Estimated by a model fitted to DFT

* interface between Rh(001) and NiSi(111): ML-r2SCAN+rVV10 (remark: this method has passed no lab check, and failed one on pairs that react) reversible work per unit area to separate the interface into two free surfaces 4.57 J/m^2